Estimated by a model fitted to DFT

Formula	Method	Remark	Interfacial work of separation [J/m^2]
Pt(110) [Fm-3m]/Ge4As2Te7(0001) [R-3m] interface	ML-estimated r²SCAN+rVV10	this method failed a lab check: work of separation	2.2
CoGa(110) [Pm-3m]/Nb5Si3(100) [I4/mcm] interface	ML-estimated r²SCAN+rVV10	-	3.5
Cu2ZnSnS4(100) [I-4]/KCuO2(010) [Cmcm] interface	ML-estimated r²SCAN+rVV10	-	0.2
HfMo2(110) [Fd-3m]/Ti2O(01-11) [P-3m1] interface	ML-estimated r²SCAN+rVV10	-	3.5
V(110)/rock salt-type MgO(110)	ML-estimated r²SCAN+rVV10	this method failed a lab check: a work of adhesion's change between two substrates	2.9
Pm-3m VIr3(111) on P6/mmm SrPd5(0001)	ML-estimated r²SCAN+rVV10	-	4.4
Ag(111) [Fm-3m]/BaSiN2(010) [Cmce] interface	ML-estimated r²SCAN+rVV10	this method failed a lab check: work of separation	0.6
W(110) [Pm-3n]/ScPd3(111) [Pm-3m] interface	ML-estimated r²SCAN+rVV10	-	4.2
NiSb(10-11) [P6_3/mmc]/BeTe(100) [F-43m] interface	ML-estimated r²SCAN+rVV10	this method failed a lab check: work of separation	1.4
Ta(110) [Im-3m]/RuGe(100) [P2_13] interface	ML-estimated r²SCAN+rVV10	this method failed a lab check: work of separation	4.5
R-3m As(0001) on P-3m1 Sb2Te(0001)	ML-estimated r²SCAN+rVV10	-	0.3
Im-3m V(100) on Pnma ZrGe(010)	ML-estimated r²SCAN+rVV10	-	3.5
TiAl(101) on Ga2O3(11−20) (corundum structure)	ML-estimated r²SCAN+rVV10	this method failed a lab check: a work of adhesion's change between two substrates	2.6
HfH2(112) [I4/mmm]/Ti2InN(0001) [P6_3/mmc] interface	ML-estimated r²SCAN+rVV10	-	2.8
TaGe2(10-10) [P6_222]/Ni3S2(10-11) [R32] interface	ML-estimated r²SCAN+rVV10	-	2.2
R-3m KYS2(0001) on P-3m1 La2O3(01-11)	ML-estimated r²SCAN+rVV10	-	0.4
Ti(0001) [P6_3/mmc]/OsP2(001) [Pnnm] interface	ML-estimated r²SCAN+rVV10	this method failed a lab check: work of separation	5.3
ZrPtGe(100) [Pnma]/Yb(100) [Fm-3m] interface	ML-estimated r²SCAN+rVV10	-	2.9
P63/mmc Mg(10-11) on C2/c Ta2O5(100)	ML-estimated r²SCAN+rVV10	this method failed a lab check: work of separation	0.9
Pm-3m Ni3Si(111) on P-6m2 GaSe(0001)	ML-estimated r²SCAN+rVV10	this method failed a lab check: work of separation	0.7
Fm-3m BaO(100) on Cmce KO(110)	ML-estimated r²SCAN+rVV10	-	0.4
Im-3m W(100) on Pa-3 MgSe2(110)	ML-estimated r²SCAN+rVV10	this method failed a lab check: work of separation	3.1
Ta(100) [Im-3m]/V2C(111) [Pbcn] interface	ML-estimated r²SCAN+rVV10	-	4.8
MgB4(100) [Pnma]/AlTaO4(010) [Pbcn] interface	ML-estimated r²SCAN+rVV10	-	1